Estimates from a network trained on simulations for real and hypothetical materials (not first-principles results)

When non-crystalline Se₆₃Zn₁₉In₁₈ is calculated with ML-r2SCAN (remark: a learned potential made the glass), the static dielectric constant is 15.0. We ran ML-r2SCAN+rVV10 on Sr3AlSe3 (C2/m) and found that its bulk modulus is 39.7 GPa.